Estimates, from a fitted model

ML-estimated bulk modulus [GPa]:
GaPRu | 170
InS₂ | 52
Bi₄Ni₂O₁₃Sb₂ | 112
Ni1.74Sb3.26S7 | 33.1
CoNaO₆Si₂ [No. 15] | 122
GaLiSe₈Zr₃ | 54
Hf₄Ni₂Sn | 141
F₃GeRb | 14.7
Ag₄Si₂₄ | 93
zinc monoiodide (ZnI) | 19.5
Zn₀.₉Mn₀.₁Se | 64
CoF6MgNa [P42/mnm] | 56
CdRh | 149
Li₂RhS₃ | 62
LaP₄S₁₃Y | 29.5
Co₆NaSb₄ | 117
Zr₂.₄₃Ni₂Ge₀.₅₇ | 141
AgHg₂I₅ | 14.3
Ca₃O₇Pb₂ [No. 36] | 124
O₈TiW₂ | 79
La₃S₇Sb | 50
Mn0.6075Ni1.8225Fe0.47Ca0.12Al1.98Ge3O12 | 188
La2Zr0.57Ce1.43O7 [Fd-3m] | 144
Ti0.229V0.687Nb0.168Al0.916 | 139
EuO₃Pr | 134
MnRb4S4 [P21/c] | 20.4
Br0.7Cl0.3 | 7.9
CoK₂LiO₄ | 37.7
Cu₁.₈Se₀.₀₅S₀.₉₅ | 84
CuBiO2Br [I4/mmm] | 49.6
Cd₂O₁₇Sb₆ [No. 14] | 173
CCd₄ | 64